Machine-learning estimates for materials that may not exist (not first-principles results):

Compound; Space group; Functional; Remark; Result
Ir5Ta8; I-43m; ML-r2SCAN; -; shear modulus G 96 GPa
a-Si52C48 (2.184 g/cc); -; ML-r2SCAN+rVV10; a learned potential made the glass; modulus of elasticity 153 GPa